According to ML-DFT-r2SCAN, YPt3B2 (space group P6/mmm) has a modulus of rigidity (G) of 80 GPa.

At the ML-r²SCAN with HSE06's shift level, amorphous P-Nb-Zr-O (cation ratio P:Nb:Zr = 45:30:25) (remark: a learned potential made the glass; this method failed a lab check) shows an estimated Tauc bandgap E_g of 4.49 eV.